{"compound": "Ba4RhIn3", "space_group": "Pmm2, orthorhombic", "method": "ML-r²SCAN", "imaginary part of the dielectric function at 633 nm": 13.9}